3C-SiC–amorphous Ga0.6Al0.4O1.5 interface by ML-r2SCAN with hybrid band edges (remark: a learned potential made the glass; this method failed a lab check) => CBM of Ga0.6Al0.4O1.5 relative to 3C-SiC 0.6 eV
amorphous Sc1O1.09N0.27 on InAlAs2 by ML-r2SCAN with hybrid band edges (remark: a learned potential made the glass; this method failed a lab check) => CBM of Sc1O1.09N0.27 relative to InAlAs2 1.5 eV
1L MoSe2–amorphous Ho0.8Er0.2O1.9 interface by ML-r2SCAN with hybrid band edges (remark: a learned potential made the glass; this method failed a lab check; 4f levels left out) => CBM of Ho0.8Er0.2O1.9 relative to MoSe2 2.8 eV
1L MoS2–amorphous Nb0.6Hf0.4O2.3 interface by ML-r2SCAN with hybrid band edges (remark: a learned potential made the glass; this method failed a lab check) => CBM of Nb0.6Hf0.4O2.3 relative to MoS2 0.8 eV
Si–amorphous DyBN2 interface by ML-r2SCAN with hybrid band edges (remark: a learned potential made the glass; this method failed a lab check; 4f levels left out) => CBM of DyBN2 relative to Si 1.1 eV
GaN–amorphous Al0.7Be0.3O1.35 interface by ML-r2SCAN with hybrid band edges (remark: a learned potential made the glass; this method failed a lab check) => CBM of Al0.7Be0.3O1.35 relative to GaN 2.7 eV
amorphous Al0.8Nb0.2O1.7 on Si by ML-r2SCAN with hybrid band edges (remark: a learned potential made the glass; this method failed a lab check) => CBM of Al0.8Nb0.2O1.7 relative to Si 0.9 eV
Ge–amorphous B0.5Si0.5O0.39N0.91 interface by ML-r2SCAN with hybrid band edges (remark: a learned potential made the glass; this method failed a lab check) => CBM of B0.5Si0.5O0.39N0.91 relative to Ge 3.5 eV
4H-SiC–amorphous MgO interface by ML-r2SCAN with hybrid band edges (remark: a learned potential made the glass; this method failed a lab check) => CBM of MgO relative to 4H-SiC -0.2 eV
Ge–amorphous Ti0.7P0.3O1.85 interface by ML-r2SCAN with hybrid band edges (remark: a learned potential made the glass; this method failed a lab check) => CBM of Ti0.7P0.3O1.85 relative to Ge 1.6 eV
4H-SiC–amorphous Ti0.9Ta0.1O2.05 interface by ML-r2SCAN with hybrid band edges (remark: a learned potential made the glass; this method failed a lab check) => CBM of Ti0.9Ta0.1O2.05 relative to 4H-SiC -0.3 eV
amorphous Al0.7Ga0.3O1.5 on GaN by ML-r2SCAN with hybrid band edges (remark: a learned potential made the glass; this method failed a lab check) => CBM of Al0.7Ga0.3O1.5 relative to GaN 1.7 eV